Please note that all values here are machine-learned estimates of the indicated method's results, not actual calculations or measurements. Some random noise has been added.

For reference, the ML-HSE06 E_bind (positive = bound) for neutral pair from neutral constituents for a complex of a substitutional Ni impurity at the La site and a substitutional vanadium impurity at the Al site in rhombohedral LaAlO3 (R-3c, no. 167) is 1.66 eV.
The ML-HSE06 number for the binding energy of the complex (neutral defects, positive means attraction) of a C_O-Au_i pair in C-type Y2O3 is 2.9 eV.
As for the complex formed by a Br atom occupying a Ge lattice site and Sc in an interstitial position in zinc-blende SiGe (an ordered alloy), the Eb (neutral pair from neutral constituents, > 0 is attractive) with ML-HSE06 comes out at 2.2 eV.
Result for the sodium interstitial sitting between the Zr0.6Tm0.4O1.54N0.17 film and the Si (100) surface (remark: an idealized interface; a learned potential made the glass), ML-r2SCAN level, minimum segregation energy (interface minus semiconductor interior, at the most favourable site): -3.7 eV.
Question: For a vacant site bordered by two Sn and one Sb in substitutional positions in diamond-cubic Ge (Fd-3m), what is the total neutral-cluster binding energy in ML-HSE06? Answer: about 2.6 eV.
Our ML-HSE06 estimate of the binding energy of the complex (neutral defects, positive = bound) for a complex of an interstitial aluminum atom and an interstitial hafnium atom in germanium is 1.5 eV.
Within the ML-HSE06 approximation, the binding energy (positive if they attract) (between neutral defects) for a pair made of cobalt at the silicon position and a tungsten interstitial defect in zircon-type ZrSiO4 takes the value 6.9 eV.
Within ML-HSE06, the E<sub>bind</sub> for neutral pair from neutral constituents (energy released on pairing) for the V<sub>Ge</sub>-Ca<sub>Ge</sub> complex in tetragonal GeO<sub>2</sub> comes to about 0.4 eV.
Q: What is the ML-r2SCAN+rVV10 relaxed work of adhesion for Pt (111) deposited over an amount of oxygen equivalent to 0.58 ML on IrO2 (110) (remark: this method has passed no lab check, and failed one on pairs that react)? A: about 2.04 J m-2.
ML-r2SCAN+rVV10 | Au (001) on NaF (001) with 10.5 atoms of hydrogen per square nanometre between them (remark: this method failed a lab check: a work of adhesion's change between two substrates) | film-substrate work of separation (including relaxation, with the impurity remaining on the surface where it is more stable) | about 0.4 J m-2
Note that the ML-r2SCAN relaxed separation work for Au (111) on TaSi2 (10-11) with nitrogen at 8.1 atoms per nm² between them (remark: not checked against measurements) is 1.1 J m-2.
We consider a single indium atom replacing Si at the junction of PdSi (MnP type) and SiGe (110) (remark: an idealized interface), for which the ML-r2SCAN bulk-to-interface segregation energy is -1.6 eV.
For interstitial Au next to interstitial O in wurtzite GaN (P63mc), we find the ML-HSE06 binding energy (positive if they attract) (between neutral defects) to be about 1.4 eV.
What does ML-HSE06 give for the binding energy E<sub>b</sub> for neutral defects (> 0 is attractive) of a Na dopant on a Si site next to a B dopant on a Si site in zinc-blende Si<sub>0.5</sub>Ge<sub>0.5</sub> (alloy in an ordered configuration)? 1.07 eV.
The interface segregation energy (lowest-energy interface site minus semiconductor bulk site) obtained with ML-r2SCAN for an extra aluminum atom between lattice sites at the interface that Ge (111) forms with Zr2Si (remark: an idealized interface) is about -3.7 eV.
For the pair binding energy for neutral pair from neutral constituents (isolated defects minus complex) for Sb on O's site next to Y on La's site in hexagonal La2O3 (P-3m1), the ML-HSE06 value is about 0.4 eV.
For a system consisting of a nearest-neighbor Ag_i–B_i pair in rutile GeO2, the ML-HSE06 association energy (neutral defects, positive = bound) is 0.4 eV.
